Estimated by a model fitted to DFT

With ML-HSE06, we obtain for a lithium atom occupying a hafnium site next to a Na_Hf substitution in monoclinic HfO2 a binding energy for Li_Hf(-3) + Na_Hf(-3) → Li_Hf–Na_Hf(-6) of -1.53 eV.
With surrogate HSE06, we obtain for the P interstitial with charge +3 in SiGe (ordered zinc-blende) a hopping barrier for long-range diffusion of 1.13 eV.
Calculations on Mn on Mg's site next to Zn on Mg's site in MgO (Fm-3m) with surrogate HSE06 yield a binding energy of the complex formed via Mn_Mg(-1) + Zn_Mg(0) → Mn_Mg–Zn_Mg(-1) of 0.25 eV.
Calculations on interstitial Ga beside a Be_i interstitial in β-Ga2O3 with surrogate HSE06 (remark: shallow levels aren't counted) yield a +3/+1 thermodynamic level (from VBM) of 3.68 eV.
Calculations on the O_Sb-K_i complex in zinc-blende GaSb (F-43m) with estimated HSE06 (remark: shallow levels aren't counted) yield a ε(+2/0) measured down from the conduction band edge of 0.66 eV.
Calculations on the Ca_Al-F_O pair in α-Al2O3 (R-3c) with estimated HSE06 yield an energy gain upon Ca_Al(-1) + F_O(-1) → Ca_Al–F_O(-2) of 0.55 eV.
With ML-predicted HSE06, we obtain for a nearest-neighbor pair of tantalum in place of one tungsten atom and indium replacing a tungsten atom in 2H-WSe2 (P63/mmc) (remark: shallow levels aren't counted) a -2/-3 level, VBM-referenced of 1 eV.
Calculations on Cu on Ga's site next to Si on N's site in wurtzite GaN with ML-estimated HSE06 (remark: shallow levels aren't counted) yield a depth of the +5/+4 level below the CBM of 3.1 eV.
Calculations on a hydrogen atom at an interstitial site beside hafnium on the tin site in rutile SnO2 with surrogate HSE06 yield a neutral complex dissociation energy of 0.15 eV.
Calculations on the vanadium interstitial complexed with the H interstitial in cuprite Cu2O with surrogate HSE06 hybrid DFT (remark: shallow levels aren't counted) yield a (+1/+2) CTL above the VBM of 0.19 eV.
Calculations on a C atom occupying a Zr site next to a Sn atom occupying a Zr site in monoclinic ZrO2 with estimated HSE06 yield a pair binding energy at total charge -6 of -0.34 eV.
With ML-estimated HSE06, we obtain for a nearest-neighbor pair of Ba substituting for La and a B_La substitution in hexagonal La2O3 a charge-conserving binding energy for B_La(+1) + Ba_La(+1) → B_La–Ba_La(+2) of 0.96 eV.
With ML-predicted r2SCAN, we obtain for Ta_int in charge state +2 in zinc-blende ZnTe a migration enthalpy of 1.17 eV.
Calculations on a complex of substitutional S on the N site and the Mn-on-Al substitution at nearest-neighbour separation in wurtzite AlN (P63mc) with ML-HSE06 yield a fixed-charge binding energy for Mn_Al(+1) + S_N(+1) → Mn_Al–S_N(+2) of -0.17 eV.
With ML-r2SCAN, we obtain for F atom at an interstitial site in the -1 charge state in TiO2 (I41/amd) (anatase) a migration energy of 0.61 eV.
With estimated HSE06, we obtain for a nearest-neighbor pair of a V_As vacancy and tin at a boron site in cubic BAs (F-43m) a binding energy for Sn_B(+1) + v_As(-1) + e⁻ → Sn_B–v_As(-1) of 2.98 eV.
Calculations on tellurium in place of one oxygen atom next to titanium on the germanium site in quartz-type GeO2 with ML-predicted HSE06 (remark: shallow levels aren't counted) yield a charge transition level (+1/0) below the conduction band minimum of 3.34 eV.
Calculations on the S_N-W_B complex in hexagonal BN with ML-HSE06 yield a binding energy (positive if they attract) (S_N(+1) + W_B(+2) → S_N–W_B(+3)) of -1.19 eV.
With surrogate HSE06, we obtain for As on Zn's site next to N on O's site in wurtzite ZnO (remark: shallow levels aren't counted) a ε(+2/+1) referenced to the valence band edge of 1.67 eV.
Calculations on one Co atom in an interstitial position and an extra Fe atom between lattice sites side by side in 4H-SiC with ML-estimated HSE06 yield a binding energy evaluated at mid-gap of 0 eV.
Calculations on a Mo_Si substitution paired with a P atom occupying a Si site in Si-I with ML-predicted HSE06 (remark: shallow levels aren't counted) yield an energy of the +1/0 transition above the valence band top of 1.05 eV.
Calculations on a complex of F in place of one C atom and substitutional Pt on the C sublattice in diamond with estimated HSE06 (remark: shallow levels aren't counted) yield a ε(-2/-3) measured down from the conduction band edge of 0.54 eV.
Calculations on a nearest-neighbor pair of a zirconium atom occupying a strontium site and germanium on the strontium site in tetragonal SrTiO3 (I4/mcm) with estimated HSE06 (remark: shallow levels aren't counted) yield a 0/-1 ionization level above the VBM of 3.32 eV.
With ML-estimated HSE06, we obtain for a complex of a silicon vacancy and a nickel interstitial in zircon, ZrSiO4 a fixed-charge binding energy for v_Si(-4) + Ni_i(0) → v_Si–Ni_i(-4) of 1.59 eV.
With estimated HSE06, we obtain for the 0 state of the As interstitial in SiO2 (P3221) (α-quartz) a hopping barrier for long-range diffusion of 0.75 eV.
Calculations on the 0 state of vacancy-assisted Si on O sites (with V_O) in Y2O3 (Ia-3) (bixbyite) with estimated HSE06 yield an activation energy for migration of 2.61 eV.
With surrogate r2SCAN, we obtain for As_O + V_O complex, q = +3 in hafnon, HfSiO4 a migration barrier of 2.68 eV.
With estimated HSE06, we obtain for the nearest-neighbour pair of an interstitial H atom and Br at a site normally held by S in zinc-blende ZnS (F-43m) a binding energy of the complex formed via Br_S(+1) + H_i(+1) → Br_S–H_i(+2) of -0.33 eV.
Calculations on the Sc_W-S_i pair in 2H-WS2 (P63/mmc) with ML-predicted HSE06 (remark: shallow levels aren't counted) yield a transition level below conduction band (0/-1) of 1.24 eV.
Calculations on Sb substituting for Mo paired with a Mo interstitial in bulk 2H-MoS2 with ML-predicted HSE06 yield a binding energy of the pair in charge state 0 of 0.57 eV.
With ML-HSE06, we obtain for the Na_Si-H_i complex in beta-Si3N4 (P63/m) a binding energy (positive if they attract) (Na_Si(-3) + H_i(-1) → Na_Si–H_i(-4)) of -0.98 eV.
With estimated HSE06, we obtain for the Cl_P-Zn_Ga complex in cubic GaP a neutral-state association energy of 2.4 eV.